# Learned estimates of DFT results (not first-principles results)

With ML-r²SCAN+rVV10, we obtain for glassy Si₀.₅₇B₀.₄₃ (mass density 1.956 g cm⁻³) (remark: a learned potential made the glass) a formation energy of 0.4 eV/atom. With ML-r²SCAN+rVV10, we obtain for amorphous Sn39In26Al17Zr18 oxide (remark: a learned potential made the glass) a formation energy of -2.3 eV/atom. With ML-r²SCAN+rVV10, we obtain for amorphous B52Mo48 oxynitride with 41% N (remark: a learned potential made the glass) a formation energy of -1.7 eV/atom. Calculations on glassy B₀.₆Ca₀.₂₁Si₀.₁₉O₁.₄₉ with ML-r²SCAN+rVV10 (remark: a learned potential made the glass) yield a formation energy of -2.8 eV/atom.